# Output of a DFT surrogate for materials that may not exist

Task: estimate the ML-r2SCAN+rVV10 with HSE06 band edges result for the cubic SiGe (110)/tetragonal CuGaTe₂ (110) interface.
Answer: VBO (film relative to the substrate) 0.35 eV

Q: What does ML-r2SCAN+rVV10 with HSE06 band edges give for the cubic Ca₃PN (110)/cubic SrS (100) interface, lattice match 2?
A: The VBO (film relative to the substrate) is 2.78 eV.

Q: What does ML-r2SCAN+rVV10 give for melt-quenched amorphous 72TiO₂-22.2WO₃-5.8In₂O₃ (mol%) (remark: a learned potential made the glass)?
A: The E is 91 GPa.

Task: estimate the ML-HSE06 result for KAl₂GeAs (P3m1).
Answer: predicted energy band gap 0.72 eV

Q: What does ML-HSE06 give for amorphous As12Sb13Te65Se10 (remark: a learned potential made the glass)?
A: The predicted band gap excluding tail states is 1.22 eV.

Task: estimate the ML-LDA result for LiHfMgVC₃ (R3̄m).
Answer: bulk modulus K 150 GPa

Q: What does ML-r2SCAN give for a dilute V solute in In (I4/mmm)?
A: The ΔH_sol (elemental solute reference) is 0.76 eV.

Task: estimate the ML-HSE06 with spin–orbit coupling result for In₀.₁₂₅Al₀.₀₆₂₅Ga₀.₈₁₂₅As/AlP₀.₃₇₅As₀.₆₂₅, coherently strained to (001)-oriented GaAs (remark: this method failed a lab check).
Answer: VBO (first layer relative to the second layer) 0.73 eV

Task: estimate the ML-DD-RSH-CAM result for a P vacancy defect in ordered BeGeAs₀.₅P₁.₅ (C2) (remark: further charges may be stable).
Answer: donor level (+/0) above E_v 0.59 eV

Q: What does ML-HSE06 give for Pd₅Cu₂Ba (I4/mmm)?
A: The predicted energy band gap is 0.00 eV.

Task: estimate the ML-r2SCAN+rVV10 result for amorphous Bi37Co32Al18Lu13 oxide (remark: a learned potential made the glass).
Answer: ΔE_form -2.10 eV per atom

Task: estimate the ML-r2SCAN+U result for the Ca_K–K_Ca double antisite in K₂CaCeF₈ (I4̄m2) (charge: 0).
Answer: antisite pair formation energy (nearby sites) 0.32 eV

Task: estimate the ML-r2SCAN with HSE06 band edges result for the α-Ga₂O₃ (0001)–NbIr interface (remark: this method failed a lab check).
Answer: n-type SBH 0.54 eV

Task: estimate the ML-r2SCAN result for Ti3Mo2Zn (Cmmm).
Answer: predicted energy band gap 0.00 eV

Q: What does ML-HSE06 give for the (103) surface of Ba2SrF6 (Immm) (from the bulk band edges)?
A: The ionization energy is 8.81 eV.

Q: What does ML-r2SCAN give for a BaZnNi(101̄0) slab (P31m)?
A: The surface formation energy is 0.69 J/m^2.

Q: What does ML-r2SCAN with HSE06 band edges give for a Zn-for-Al substitution in Al₂SiO₅ (Pnma) (optimal growth conditions for forming the defect) (remark: further charges may be stable)?
A: The ΔH_f (E_F = E_VBM + E_g/2) is 0.41 eV.

Task: estimate the ML-r2SCAN with hybrid band edges result for the 4H-SiC/amorphous Y₂Si₂O₇ interface (remark: a learned potential made the glass; this method failed a lab check).
Answer: ΔE_c (insulator relative to the semiconductor) 1.56 eV

Task: estimate the ML-r2SCAN result for a neutral Ba vacancy defect in Ba₂YSbO₆ (C2/m) (Ba-rich).
Answer: energy of formation 9.64 eV

Q: What does ML-r2SCAN+rVV10 with HSE06 band edges give for the monoclinic Ta₂O₅ (100)/monoclinic V₂O₅ (001) interface?
A: The VBO (film relative to the substrate) is 1.49 eV.

Q: What does ML-HSE06 with spin–orbit coupling give for Zn0.875Mg0.125S/Zn0.3125Mg0.6875S0.875Se0.125 on Zn0.5625Mg0.4375S(001) (remark: this method failed a lab check)?
A: The VBO (first layer relative to the second layer) is 0.36 eV.

Task: estimate the ML-r2SCAN result for Sc₂Co₁₂P₇ (P6̄).
Answer: plasma frequency 1.37 eV

Task: estimate the ML-r2SCAN+rVV10 result for RbGe₂O₃(AsO₄) (P4₂/m).
Answer: predicted energy band gap 3.35 eV

Q: What does ML-r2SCAN give for a Ca₂ZnO₃(101̄) slab (C2/c)?
A: The ionization energy is 4.36 eV.